Machine-learning estimates, not calculations

| Crystal | Functional | Work of separation [J/m²] |
|---|---|---|
| tetragonal V5Si3(100) with a tetragonal W5Si3(100) overlayer | surrogate r2SCAN+rVV10 | 5.9 |
| Pa-3 PdSb2(100) on Fm-3m Fe3Si(100) | surrogate r2SCAN+rVV10 | 2.65 |
| R-3m B6P(0001) on P63/mmc MgMoN2(0001) | surrogate r2SCAN+rVV10 | 2.1 |
| hexagonal GaS(0001) with a rhombohedral LiRhO2(0001) overlayer | surrogate r2SCAN+rVV10 | 0.36 |
| cubic Nb3Sn(111) with an A15 Nb3Au(111) overlayer | surrogate r2SCAN+rVV10 | 4.43 |
| orthorhombic LaRh(010) with a trigonal IrGe4(10-10) overlayer | surrogate r2SCAN+rVV10 | 2.43 |
| cubic YPt3(110) with a CrB-type NiB(110) overlayer | surrogate r2SCAN+rVV10 | 4.72 |
| α-MoGe2(101) with a bcc Mo(110) overlayer | surrogate r2SCAN+rVV10 | 3.94 |